{"compound": "NdSeO3·2H2O", "space_group": "P21/c", "system": "(010) surface plane, from the bulk band edges", "method": "ML-hybrid DFT (HSE06)", "remark": "4f levels left out", "ionization energy [eV]": 7.27}
{"compound": "CuAlCOCl4", "space_group": "P-1", "system": "(001) surface plane, from the bulk band edges", "method": "ML-r2SCAN+rVV10", "ionization energy [eV]": 7.12}
{"compound": "RbPbBr3", "space_group": "Pnma", "system": "(100) surface plane, from the bulk band edges", "method": "ML-r2SCAN+rVV10", "ionization energy [eV]": 6.58}
{"compound": "BaLaKSe3", "space_group": "Cmcm", "system": "(130) surface plane, from the bulk band edges", "method": "ML-hybrid DFT (HSE06)", "ionization energy [eV]": 4.88}